## tetragonal La2CuN2F2 in I4/mmm, tetragonal
ML-DFT-r2SCAN results
total solar absorptance of an opaque surface: 71 %

## Ibam Na3AgO2(110) on R-3m Ba3As2O8(01-12)
ML-r2SCAN+rVV10 results
interfacial dipole: -0.5 eV

## cubic Zr7TaC8 in Fm-3m, cubic
ML-DFT-r2SCAN results
avg. Im ε_inter for λ from 800 to 2500 nm: 11

## SnRh2Pd in P4/mmm
ML-DFT-r2SCAN results
lowest plasma frequency ω_p: 4.8 eV